Estimated by a model fitted to DFT

Crystal	Theory	W_sep [J/m²]
F-43m ThNiSn(110) on Fd-3m Ag2MoO4(110)	ML-predicted r2SCAN+rVV10	2.36